Calculated results with some random noise added

## diamond cubic Si, phosphorus-carbon pair (P_Si–Cᵢ)
approximate HSE results
complex binding energy for P_Si• + Cᵢ′ → (P_Si–Cᵢ)× (isolated defects minus complex): 0.59 eV